Estimated by a model fitted to DFT

According to estimated HSE06, the 1NN complex of Ti substituting for Hf with B at a site normally held by Hf in monoclinic HfO2 (remark: shallow levels aren't counted) has a E(+2/+1) − E_VBM of 0.3 eV. At the ML-estimated HSE06 level, one Ti atom in place of a host Si atom immediately neighbouring one Sc atom in place of a host C atom in 4H-SiC (P63mc) shows a binding energy for E_F pinned at mid-gap of 0.91 eV. At the ML-HSE06 level, a vacancy of O next to interstitial Ni in rhombohedral LaAlO3 shows a fixed-charge binding energy for v_O(+1) + Ni_i(+1) → v_O–Ni_i(+2) of 0.93 eV. According to ML-predicted HSE06, C on the O sublattice as a nearest neighbour of Ca on the In sublattice in bixbyite In2O3 has a defect-pair binding energy for C_O(+6) + Ca_In(-1) → C_O–Ca_In(+5) of 3.18 eV. At the ML-predicted HSE06 level, Ga in place of one Al atom next to substitutional N on the O sublattice in theta-Al2O3 shows a defect-pair binding energy for Ga_Al(0) + N_O(+1) → Ga_Al–N_O(+1) of 0.02 eV. At the ML-r2SCAN level, diffusing As interstitials in charge state +1 in TiO2 (anatase) shows a migration barrier of 1.29 eV. According to surrogate HSE06, the Hf_Zr-N_i pair in monoclinic ZrO2 (P21/c) has an association energy for Hf_Zr(0) + N_i(-2) → Hf_Zr–N_i(-2) of 0.04 eV. According to surrogate HSE06, a Ga_P substitution next to substitutional Se on the P sublattice in zinc-blende InP has a complex binding energy with E_F at the conduction band's bottom of 0.53 eV. At the estimated HSE06 level, the F_O-Li_Si pair in alpha-quartz SiO2 shows a binding energy associated with F_O(+1) + Li_Si(-2) → F_O–Li_Si(-1) of 4.38 eV. At the surrogate r2SCAN level, Cu(i)(0) in GaSb (zinc-blende) shows a migration barrier of 0.25 eV. According to ML-HSE06, a complex of a Cu interstitial and a F interstitial in c-Si has an association energy for Cu_i(+1) + F_i(+1) → Cu_i–F_i(+2) of -0.2 eV. At the ML-predicted HSE06 level, a complex of a Zn_Y substitution and an Y_i interstitial in cubic Y2O3 shows a binding energy of the -2 complex of 2.69 eV. According to estimated r2SCAN, Nb in interstitial configuration in the 0 charge state in MgO (Fm-3m) (rock-salt) has a migration barrier of 0.96 eV. At the ML-estimated HSE06 level, Si occupying one Mo site in the first coordination shell of a single Si atom replacing Mo in bulk 2H-MoS2 (remark: shallow levels aren't counted) shows an energy of the -2/-3 transition above the valence band top of 1.41 eV. At the estimated HSE06 level, the 1NN complex of Ca on the Zn sublattice with interstitial N in sphalerite (ZnS) (remark: shallow levels aren't counted) shows a +1/0 thermodynamic level below the CBM of 2.51 eV. At the ML-HSE06 level, a single Li interstitial immediately neighbouring the S_Ge substitutional defect in germanium shows a complex binding energy with E_F at the conduction band's bottom of 0.65 eV. At the surrogate HSE06 level, a N_O substitution next to a W_Ga substitution in monoclinic Ga2O3 shows a binding energy (positive if they attract) (N_O(0) + W_Ga(+2) → N_O–W_Ga(+2)) of 1.51 eV. According to ML-predicted HSE06, the complex formed by the vanadium interstitial and the H interstitial in wurtzite ZnO has a binding energy Eb (positive means attraction) for Hᵢ[+] + vanadiumᵢ[3+] → (Hᵢ–vanadiumᵢ)[4+] of -1.19 eV. According to surrogate HSE06, a nearest-neighbor pair of a Ge atom occupying a Sn site and substitutional Be on the Sn sublattice in rutile SnO2 (P42/mnm) has a pair binding energy (Be_Sn(-1) + Ge_Sn(0) → Be_Sn–Ge_Sn(-1)) of 0.26 eV. At the ML-estimated HSE06 level, interstitial C next to interstitial Cr in wurtzite AlN (P63mc) shows an energy lowering upon pairing, C_i(-1) + Cr_i(+1) → C_i–Cr_i(0) of 2.7 eV. At the ML-predicted HSE06 level, a complex of the F_O substitutional defect and a single Zr atom replacing Ge at nearest-neighbour separation in alpha-quartz GeO2 (P3121) shows a binding energy (positive if they attract) (F_O(-1) + Zr_Ge(0) → F_O–Zr_Ge(-1)) of 0.53 eV. At the ML-r2SCAN level, Cd_Ga–V_Ga pair in charge state -4 in zinc-blende GaAs shows a migration barrier of 2.03 eV. According to ML-predicted HSE06, a single H interstitial next to substitutional Sr on the Si site in hafnon, HfSiO4 has a binding energy of the +2 complex of 0.78 eV. According to ML-predicted HSE06, Ta on Ga's site next to interstitial N in wurtzite GaN has a binding energy (positive if they attract) (Ta_Ga(+1) + N_i(-1) → Ta_Ga–N_i(0)) of 1.86 eV.